README: all listed values are machine-learned estimates of what the stated method would give and should not be cited as calculations or measurements. Some random noise has been added.

Based on ML-predicted HSE06, the defect-pair binding energy (all species neutral, positive for attraction) for AlAs containing the Al vacancy and substitutional Si on the Al site as nearest neighbours is estimated at about 2.0 eV.
For the Bi_S substitutional defect as a nearest neighbour of O on the S sublattice in ZnS (F-43m), we find the ML-predicted HSE06 pair dissociation energy (energy needed to split the neutral pair into isolated neutral defects) to be 0.4 eV.
Modelling a layer of Ag(111) on a substrate of Hf-ended aluminium diboride-type HfB2(0001) with a sheet density of 3.4e14 N atoms per cm² sandwiched between them (remark: not checked against measurements) with ML-predicted r2SCAN, one finds that the relaxed work of separation is about 2.03 J/m².
For the Ta_i defect as a nearest neighbour of Fe at an interstitial site in SiGe (F-43m), the neutral-pair binding energy expected from ML-predicted HSE06 is 1.25 eV.
